Machine-learning estimates, not calculations

crystal; method; remark; result
Ca(111) (Fm-3m) on YGe(010) (Cmcm); ML-predicted r2SCAN+rVV10; -; work of separation (WoS) 1.56 J m⁻²
Li(110) on ReB2(10−10) (rhenium diboride structure); ML-predicted r2SCAN+rVV10; this method has passed no lab check, and failed one on pairs that react; interfacial cleavage energy 2.99 J m⁻²